A fitted model's guesses for materials that may not exist

ML-r2SCAN+rVV10 gives Sr3(SO3)2F2 (space group C2/m) an estimated direct gap Eg^dir of 5.07 eV.
ML-r2SCAN+rVV10 and r2SCAN gives MgHg2O3 (space group P4/n) a hole-polaron binding energy Eb of 114 meV.
ML-r2SCAN+rVV10 gives a W (110) coating on Sn-terminated SrSnO3 (010) (remark: this method failed a lab check) an adhesion energy Wad (capped at twice the metal's surface energy) of 2.94 J/m2.
ML-r2SCAN and r2SCAN+rVV10 gives Ba5SrY4S12 (space group R-3m) a maximum polar-mode LO frequency ωLO of 327 cm-1.
ML-r2SCAN+rVV10 and r2SCAN gives Li4K2O3 (space group No. 139) a maximum polar-mode LO frequency ωLO of 715 cm-1.
ML-r2SCAN meta-GGA predicts that LiTaGaN (space group P-6m2) has a bulk modulus divided by modulus of rigidity of 1.52.
ML-r2SCAN meta-GGA gives Rh4Au4Sr3 (space group No. 71) an unscreened free-electron (Drude) plasma energy of 2.88 eV.
ML-r2SCAN+rVV10 gives zinc indium selenide (space group No. 121) (at a temperature of 300 K) a lattice thermal conductivity κL for 100 nm grains of 3.22 W/mK.
ML-r2SCAN meta-GGA gives Fr2CsTa6O15F3 (space group P1) a maximum thickness-shear-mode (TSM) coupling coefficient k² of 1.1 %.
ML-r2SCAN+U predicts that the (11-1) surface of LiCrSi2O6 (space group C2/c) has a position of filled surface states above the valence band edge of 0.98 eV.
ML-r2SCAN meta-GGA gives Fe12RhAu3 (space group Pmmm) an interband part of Im ε(ω) at a photon energy of 5 eV of 6.10.
ML-r2SCAN meta-GGA gives CuTi3Si2Te6Se (space group No. 7) an interband part of Im ε(ω) at a photon energy of 0.75 eV of 13.4.
ML-r2SCAN meta-GGA gives MnGa2O4 (space group I-4) an elastic modulus c13 of 82 GPa.
ML-r2SCAN meta-GGA predicts that CuCo6Fe (space group No. 225) has a μ0M of 1.790 T.
ML-PBEsol+U predicts that OsSrO4 (space group No. 88) has an integrated intensity of the strongest infrared absorption band of 1653 km/mol.
ML-r2SCAN meta-GGA predicts that Pt4Ti2ZrSb4 (space group No. 156) has a Young's modulus of 127 GPa.